Estimated by a model fitted to DFT

2H-AlN, carbon-for-aluminum substitution adjacent to a strontium-for-aluminum substitution; estimated HSE06 (remark: shallow levels aren't counted); transition level above valence band (-1/-2): 4.58 eV
low quartz (SiO₂), germanium-for-silicon substitution adjacent to lithium at an interstitial site; ML-estimated HSE06 (remark: shallow levels aren't counted); transition level above valence band (+1/-1): 5.45 eV
CuAu-I ordered In₀.₅Ga₀.₅As (space group P4̄m2, #115), sodium-for-indium substitution adjacent to a zinc-for-indium substitution, atomically ordered alloy; ML-predicted HSE06 (remark: shallow levels aren't counted); transition level above valence band (-1/-2): 0.3 eV
diamond cubic Si (space group Fd-3m), Se on Si's site next to interstitial Fe; surrogate HSE06 (remark: shallow levels aren't counted); transition level above valence band (+1/0): 0.76 eV